Properties predicted by machine learning for materials that may not exist:

ML-HSE06 on a learned potential's paths run on tetragonal Ni6TeS3O6 (I-42d, tetragonal), Ni(i) migration, ion charge: 2, path: the easiest finished: migration barrier = 0.9 eV
ML-r2SCAN+U on a learned potential's paths run on rhombohedral PdCrS2 (R-3m, rhombohedral), S(i) migration, path: the easiest finished: migration barrier = 0.6 eV